Surrogate-model predictions

cubic SrMg(110) on a fcc Cu(100) substrate by estimated r²SCAN+rVV10 => work of separation (WoS) 2.04 J m-2
tetragonal Sn(100) on an orthorhombic PtGe2(010) substrate by estimated r²SCAN+rVV10 => work of separation (WoS) 1.44 J m-2
orthorhombic V2B3(111) on a P-AuBr(001) substrate by estimated r²SCAN+rVV10 (remark: this method failed a lab check: work of separation) => work of separation (WoS) 0.64 J m-2
hexagonal TaB2(10-11) on an orthorhombic Rh2O3(010) substrate by estimated r²SCAN+rVV10 (remark: this method failed a lab check: work of separation) => work of separation (WoS) 3.15 J m-2